Properties predicted by machine learning for materials that may not exist (not calculations)

When a neutral Sr vacancy in SrIr5Zn2 [Immm] (Sr-rich) is calculated with ML-DFT-r2SCAN, the unrelaxed formation energy is 4.1 eV.

When Hf6MgAg5 [P2/m] is calculated with ML-DFT-r2SCAN, the colour CIELAB (L*) is 79.

When glassy Ta$_{18.55}$Sc$_{6.29}$Ti$_{5.66}$La$_{0.94}$O$_{68.55}$ is calculated with ML-r2SCAN+rVV10 (remark: a learned potential made the glass), the mean coordination of the cations is 5.8.

When monoclinic Bi1 K1 Te3 Zn1 [P2$_{1}$/m] is calculated with ML-r2SCAN+rVV10, the electron mass (along c) is 1.2 m_e.